Values estimated by a neural network for possibly hypothetical materials:

ML-r2SCAN meta-GGA run on orthorhombic V6Si30Ru5Rh4 [Pnn2] finished: F_vib(200 K) = 43.9 meV atom⁻¹
ML-r²SCAN+rVV10 run on AlPSe3 [R-3] finished: F_vib(200 K) = 14.9 meV atom⁻¹
ML-r2SCAN meta-GGA run on monoclinic SeP5 [P2_1/m] finished: F_vib(200 K) = 31.9 meV atom⁻¹
ML-r2SCAN meta-GGA run on monoclinic RbAuTiSe2S [P2] finished: F_vib(200 K) = -8.4 meV atom⁻¹